R-3c GaF3 (10-14) contacted by P4/nmm Ta2Se (001) was studied in ML-r2SCAN+rVV10 with HSE06 band edges (remark: this method failed a lab check), where its electron barrier equals 0.4 eV.

R-3m BaGeF6 (11-20) contacted by P6_3/mmc MnAs (10-10) was studied in ML-r2SCAN+rVV10 with HSE06 band edges (remark: this method failed a lab check), where its electron barrier equals 2.7 eV.

Cmce Ba5Sb4 (001) contacted by I4/mcm Ta2B (001) was studied in ML-r2SCAN+rVV10 with HSE06 band edges (remark: this method failed a lab check), where its electron barrier equals 0.2 eV.

Within ML-r2SCAN+rVV10 with HSE06 band edges, Fddd BaAu2P4 (001) contacted by Fm-3m LuS (100) (remark: this method failed a lab check) is found to have an electron barrier of 0.4 eV.

Within ML-r2SCAN+rVV10 with HSE06 band edges, Cm AlGa3N4 (010) [wurtzite (11-20)] contacted by P4/mmm FePt (100) (remark: this method failed a lab check) is found to have an electron barrier of 1.6 eV.

Within ML-r2SCAN+rVV10 with HSE06 band edges, I4_1/amd ThCl4 (001) contacted by P2_1/c MoO2 (100) (remark: this method failed a lab check) is found to have an electron barrier of 1.5 eV.

I-4 Cu2ZnGeTe4 (001) contacted by P6_3/mmc Sr (10-11) was studied in ML-r2SCAN+rVV10 with HSE06 band edges (remark: this method failed a lab check), where its electron barrier equals -0.1 eV.

C2/c LiTa3O8 (010) contacted by P4/mmm PdHg (101) was studied in ML-r2SCAN+rVV10 with HSE06 band edges (remark: this method failed a lab check), where its electron barrier equals 1.0 eV.